Output of a DFT surrogate for possibly hypothetical materials (not calculations):

Calculations on an OsO$_2$ contact to AlGaN$_2$(000$\bar{1}$) with ML-r2SCAN with HSE06 band edges (remark: this method failed a lab check) yield a p-type Schottky barrier of 1.33 eV.
With ML-r2SCAN with HSE06 band edges, we obtain for TiH2 on O-terminated diamond(110) (remark: this method failed a lab check) a p-type Schottky barrier of 2.11 eV.
With ML-r2SCAN with HSE06 band edges, we obtain for Au2Bi on AlGaN2(10-10) (remark: this method failed a lab check) a p-type Schottky barrier of 2.23 eV.
Calculations on PtTe2 on Ge(001) with ML-r2SCAN with HSE06 band edges (remark: this method failed a lab check) yield a p-type Schottky barrier of 0.09 eV.
Calculations on a Mo$_2$C contact to AlGaN$_2$(000$\bar{1}$) with ML-r2SCAN with HSE06 band edges (remark: this method failed a lab check) yield a p-type Schottky barrier of 2.33 eV.
Calculations on an ErGa$_2$ contact to ZnO(000$\bar{1}$) with ML-r2SCAN with HSE06 band edges (remark: this method failed a lab check; 4f levels left out) yield a p-type Schottky barrier of 2.64 eV.
With ML-r2SCAN with HSE06 band edges, we obtain for V3Sb on AlN(10-10) (remark: this method failed a lab check) a p-type Schottky barrier of 3.23 eV.
With ML-r2SCAN with HSE06 band edges, we obtain for a WC contact to GaN(000$\bar{1}$) (remark: this method failed a lab check) a p-type Schottky barrier of 2.58 eV.
Calculations on Re2P on Ga2AsSb(001) with ML-r2SCAN with HSE06 band edges (remark: this method failed a lab check) yield a p-type Schottky barrier of 0.26 eV.
Calculations on a CuAl contact to diamond(110) with ML-r2SCAN with HSE06 band edges (remark: this method failed a lab check) yield a p-type Schottky barrier of 0.88 eV.
Calculations on a Gd$_3$Si$_5$ contact to 4H-SiC(0001) with ML-r2SCAN with HSE06 band edges (remark: this method failed a lab check; 4f levels left out) yield a p-type Schottky barrier of 1.95 eV.
Calculations on an YCu$_2$ contact to Ge(110) with ML-r2SCAN with HSE06 band edges (remark: this method failed a lab check) yield a p-type Schottky barrier of 0.18 eV.